{"compound": "CaFe2O4-type Y2SrO4", "method": "ML-DFT-r2SCAN", "bulk-to-shear modulus ratio": 1.78}
{"compound": "MgCuSiO4", "space_group": "Cmmm, orthorhombic", "method": "ML-DFT-r2SCAN", "bulk-to-shear modulus ratio": 2.04}